{"compound": "Ba4CuBi3O12", "space_group": "Im-3m", "method": "ML-DFT (r2SCAN)", "remark": "without LO-TO splitting", "highest phonon wavenumber at q = 0 (without LO–TO splitting) [cm-1]": 568}
{"compound": "monoclinic ZrTeS4", "space_group": "P2/m", "method": "ML-r2SCAN+rVV10", "remark": "without LO-TO splitting", "highest phonon wavenumber at q = 0 (without LO–TO splitting) [cm-1]": 329}
{"compound": "orthorhombic MnCoB", "space_group": "Pmn21", "method": "ML-DFT (r2SCAN)", "remark": "without LO-TO splitting", "highest phonon wavenumber at q = 0 (without LO–TO splitting) [cm-1]": 640}
{"compound": "rhombohedral MoSiP3O11", "space_group": "R-3c", "method": "ML-r2SCAN+U", "remark": "without LO-TO splitting", "highest phonon wavenumber at q = 0 (without LO–TO splitting) [cm-1]": 1321}
{"compound": "rhombohedral ordered Sr0.25Ca0.75Se", "space_group": "R-3m", "method": "ML-DFT (r2SCAN)", "remark": "without LO-TO splitting", "highest phonon wavenumber at q = 0 (without LO–TO splitting) [cm-1]": 251}
{"compound": "Ba3Ti2Zn2Ge2N8", "space_group": "P312", "method": "ML-r2SCANh", "remark": "without LO-TO splitting", "highest phonon wavenumber at q = 0 (without LO–TO splitting) [cm-1]": 791}
{"compound": "tetragonal Mg2Ca2As2O", "space_group": "I4/mmm", "method": "ML-r2SCAN+rVV10", "remark": "without LO-TO splitting", "highest phonon wavenumber at q = 0 (without LO–TO splitting) [cm-1]": 439}
{"compound": "Sr6TiSi3GeO15", "space_group": "R3", "method": "ML-r2SCANh", "remark": "without LO-TO splitting", "highest phonon wavenumber at q = 0 (without LO–TO splitting) [cm-1]": 1026}
{"compound": "triclinic KCrAs2O7", "space_group": "P-1", "method": "ML-r2SCAN+U", "remark": "without LO-TO splitting", "highest phonon wavenumber at q = 0 (without LO–TO splitting) [cm-1]": 966}
{"compound": "cubic MoF3", "space_group": "Pm-3m", "method": "ML-r2SCAN+U", "remark": "without LO-TO splitting", "highest phonon wavenumber at q = 0 (without LO–TO splitting) [cm-1]": 529}
{"compound": "C1b MnAuSn", "method": "ML-DFT (r2SCAN)", "remark": "without LO-TO splitting", "highest phonon wavenumber at q = 0 (without LO–TO splitting) [cm-1]": 161}
{"compound": "AgSi2LaO6", "space_group": "R3m", "method": "ML-DFT (r2SCAN)", "remark": "without LO-TO splitting", "highest phonon wavenumber at q = 0 (without LO–TO splitting) [cm-1]": 961}